Ru-Zn-Sn compound RuZnSn (space group I4/mmm)
functional: ML-r²SCAN
log moment slope with log volume: 4.4

amorphous Y2O3-ZrO2 (48.5 mol% ZrO2, balance Y2O3)
functional: ML-r2SCAN+rVV10
remark: a learned potential made the glass
mean bond length: 2.24 Å

Sc-V-Ir compound Sc3VIr4 (space group P4/mmm)
functional: ML-r²SCAN
least unscreened plasma energy over polarisations: 2.7 eV

SnTcO4 (space group I41md)
functional: ML-r2SCAN + SOC
conduction spin splitting: 0 meV

CaMg3Ti8 (space group P3m1)
functional: ML-r²SCAN
reflectance (450 nm): 58 %

Zn2ZrO4 (space group P4122)
functional: ML-r2SCAN shifted to the HSE06 gap
onset of direct absorption at 1 per μm: 4.9 eV

La6MoO12 (space group R-3)
functional: ML-r²SCAN
hole mass (in the ab plane): 5 m_e

Ra2CaAsCl3 (space group P4/mmm)
functional: ML-r2SCAN+rVV10
distance to the next valence band: 0.01 eV

Rb2TiSi6O15 (space group P-6m2)
functional: ML-r²SCAN
predicted least direct gap: 3.9 eV

Sc-Pt-Ga compound Sc6Pt2Ga (space group Immm)
functional: ML-r²SCAN
lowest plasmon: 13 eV

Mg3NiPd2Al3 (space group P-62m)
functional: ML-r²SCAN
Young's modulus: 106 GPa

CaHGa (space group P-6m2)
functional: ML-r²SCAN
bulk over shear modulus: 1.25

Dy-Pd-Ga compound Dy2Pd2Ga (space group P4/mbm)
functional: ML-r²SCAN
states at Fermi level: 0.53 per eV per atom

AgInSeS (13-3) surface (space group Cc), from the bulk band edges
functional: ML-r²SCAN
electron affinity: 5.1 eV

Al-In-Mo-Ir compound Al3In2Mo24Ir3 (space group Pmmm)
functional: ML-r²SCAN
volume: 16 Å³ per atom

aluminum copper telluride (AlCuTe11) (space group C2/m)
functional: ML-r²SCAN
reflectance (dip in reflectance): 63 %